Machine-learning estimates, not calculations

A Li_i interstitial beside a Be_i interstitial in monoclinic HfO2 was studied in ML-predicted HSE06 (remark: shallow levels aren't counted), where its charge transition level (+1/-1) below the conduction band minimum equals 0.54 eV.